Estimated by a model fitted to DFT

ML-estimated HSE06 gives the Pd-Zn pair (Pd(Si)–Zn(Si)) in silicon a complex binding energy for neutral pair from neutral constituents (positive means attraction) of 1.97 eV.
ML-estimated HSE06 gives the F-Fe pair (F(O)–Fe(Hf)) in ferroelectric orthorhombic hafnium oxide a complex binding energy for F(O)^- + Fe(Hf)^2- → (F(O)-Fe(Hf))^3- (positive means attraction) of 0.45 eV.
ML-estimated r2SCAN gives vacancy-mediated Si diffusion on the Ga sublattice in gallium antimonide (q=-1) a migration barrier of 1.72 eV.
estimated r2SCAN gives F(i) migration in zinc oxide (q=+1) a migration barrier of 1.39 eV.
ML-HSE06 predicts that the B-Li pair (B(Ce)–Li(i)) in fluorite ceria has a complex binding energy for neutral pair from neutral constituents (positive means attraction) of 3.53 eV.
estimated HSE06 gives As on Cu's site next to Sn on Cu's site in Cu2O (Pn-3m) a complex binding energy for As(Cu)^0 + Sn(Cu)^+ → (As(Cu)-Sn(Cu))^+ (positive means attraction) of 0.29 eV.
estimated HSE06 gives the Cl-Sn pair (Cl(As)–Sn(B)) in c-boron arsenide (remark: shallow levels aren't counted) a (2+/+) charge transition level above the VBM of 0.31 eV.
ML-HSE06 gives the H-Na pair (H(i)–Na(i)) in gallium arsenide a complex binding energy for H(i)^+ + Na(i)^+ → (H(i)-Na(i))^2+ (positive means attraction) of -0.22 eV.
estimated HSE06 gives the Sr-W pair (Sr(Zr)–W(Zr)) in m-zirconia (remark: shallow levels aren't counted) a (0/−) charge transition level above the VBM of 3.4 eV.
ML-HSE06 predicts that the F-Hf pair (F(N)–Hf(Ga)) in gallium nitride has a complex binding energy for F(N)^0 + Hf(Ga)^+ → (F(N)-Hf(Ga))^+ (positive means attraction) of 0.52 eV.
ML-predicted HSE06 predicts that the Ca-Cr pair (Ca(Zn)–Cr(i)) in IGZO (P2/m) (long-range-ordered alloy) (remark: shallow levels aren't counted) has a (4+/3+) charge transition level below the CBM of 2.9 eV.
estimated HSE06 predicts that the C-vacancy pair (C(O)–V(In)) in c-indium oxide has a complex binding energy for C(O)^4+ + V(In)^- → (C(O)-V(In))^3+ (positive means attraction) of 6.34 eV.